Surrogate-model predictions for known or invented materials (not calculations).

We ran ML-HSE06 on ZrCoPdAl [P4/mbm] and found that its estimated electronic band gap is 0.0 eV.
We ran ML-G0W0 with spin-orbit coupling on CsZnAs [No. 194] and found that its estimated electronic band gap is 1.1 eV.
We ran ML-HSE06 on Mn2I3F [C2/m] and found that its estimated electronic band gap is 3.4 eV.
We ran ML-HSE06 on strontium amide [No. 160] and found that its estimated electronic band gap is 3.8 eV.
We ran ML-HSE06 on Bi8HgO4 [No. 12] and found that its estimated electronic band gap is 0.0 eV.
When Sc2FeCoF12 [P-3] is calculated with ML-HSE06, the estimated electronic band gap is 4.4 eV.
We ran ML-HSE06 on CsLaZnS3 [No. 63] and found that its estimated electronic band gap is 3.7 eV.
When La3Al16Sn9AsP3 [No. 38] is calculated with ML-HSE06 with spin-orbit coupling, the estimated electronic band gap is 0.0 eV.
When Bi7CrSi8O28 [No. 4] is calculated with ML-HSE06, the estimated electronic band gap is 4.2 eV.
We ran ML-GW (G₀W₀@r2SCAN) on MgNbZnTeSeS [No. 19] and found that its estimated electronic band gap is 1.1 eV.
When Rb2IrH [No. 63] is calculated with ML-HSE06, the estimated electronic band gap is 1.2 eV.
When PbAu2F12 [No. 115] is calculated with ML-HSE06, the estimated electronic band gap is 2.9 eV.
When Zr2NiP2 [No. 194] is calculated with ML-HSE06, the estimated electronic band gap is 0.0 eV.
When KCu3WSeS3 [No. 4] is calculated with ML-DD-r2SCANH with spin-orbit coupling, the estimated electronic band gap is 1.8 eV.
When (As4Si6)(Si8)3 [No. 146] is calculated with ML-HSE06, the estimated electronic band gap is 1.2 eV.
We ran ML-PBE0 on Ca2TiZrO6 [No. 225] and found that its estimated electronic band gap is 5.0 eV.
When BeNiO2 [I4/mmm] is calculated with ML-HSE06, the estimated electronic band gap is 4.1 eV.
We ran ML-DD-RSH-CAM with spin-orbit coupling on TiGeBr6 [No. 146] and found that its estimated electronic band gap is 2.5 eV.
When Ba4As2BrCl [No. 10] is calculated with ML-HSE06, the estimated electronic band gap is 1.6 eV.
We ran ML-HSE06 on Cr4Ge2Se3 [P2221] and found that its estimated electronic band gap is 0.0 eV.
When CrGaF3 [No. 160] is calculated with ML-HSE06, the estimated electronic band gap is 2.7 eV.
When Ca2EuCo6O12 [No. 62] is calculated with ML-GW (G₀W₀@r2SCAN), the estimated electronic band gap is 0.5 eV.
When KPt2 [No. 14] is calculated with ML-HSE06, the estimated electronic band gap is 0.0 eV.
When ZnInF3 [No. 194] is calculated with ML-HSE06, the estimated electronic band gap is 3.7 eV.